1. monoclinic Tl3Ta2Te11 (C2/c): ML-HSE06 predicted band gap 0.05 eV
2. non-crystalline Si0.6B0.4O1.243N0.371: ML-r²SCAN+rVV10 (remark: a learned potential made the glass) Young's modulus 72 GPa
3. monoclinic Rb4CuAuAs2 (C2/m): ML-r²SCAN+rVV10 formation energy -0.51 eV/atom
4. Na3Pa4Te12 (Im-3), (321) surface: ML-r2SCAN surface energy 0.33 J/m2
5. CuAl/AlN(10-10) Schottky junction: ML-r2SCAN interface energy 1.97 J/m²
6. film of Os(0001) on fluorite-structured NiSi2(110): ML-r²SCAN+rVV10 (remark: this method failed a lab check) work of separation 4.37 J/m²
7. hexagonal LaMgPd (P-62m): ML-r2SCAN shear modulus 19.8 GPa
8. rhombohedral Y2FeRu3 (R-3m), (10-11) slab: ML-r2SCAN surface energy 1.93 J/m2
9. non-crystalline Te47Se53: an ML model of a learned potential density 5.04 g/cm³
10. trigonal InSbS4 (P31m): ML-r2SCAN static dielectric constant 16.9
11. orthorhombic BaCaGa2Sn2 (Pmm2): ML-r2SCAN shear modulus 28.5 GPa
12. tetragonal PBaO5 (P4/n): ML-r²SCAN+U+rVV10 mean linear thermal expansion at 300 K 16.2 ppm/K
13. monolayer InSe on TiSe2: ML-r²SCAN+rVV10 with HSE06 band edges (remark: this method failed a lab check) electron barrier 1.34 eV
14. amorphous Si44B39Y17 oxynitride with 49% N: ML-r²SCAN with HSE06's shift (remark: a learned potential made the glass; this method failed a lab check) predicted Tauc gap 4.68 eV
15. cubic Ba2PtZrO6 (Fm-3m): ML-r2SCAN formation energy -2.68 eV/atom
16. tetragonal LaAgSb2 (P4/nmm), neutral missing La atom (V_La), in the lanthanum-rich limit: ML-r2SCAN formation energy 5.23 eV